Properties predicted by machine learning for materials that may not exist (not first-principles results):

ML-DFT (r2SCAN) run on rhombohedral Mn₂CrNb₄B₆ (R-3m, #166) finished: predicted band gap = 0.00 eV
ML-DFT (r2SCAN) run on tetragonal Cu₈P₆PdRh (P4/m, #83) finished: bulk modulus = 136 GPa
ML-DFT (r2SCAN) run on monoclinic RbAsS₆ (Pm, #6) finished: mean lattice thermal conductivity with one isotope of each element at 300 K by the Boltzmann equation in r2SCAN = 0.37 W/(m K)
ML-r2SCAN+rVV10 run on hexagonal Al₂Zn₃Cu (P6₃/mmc, #194), (0001)-oriented surface finished: surface energy = 1.00 J/m²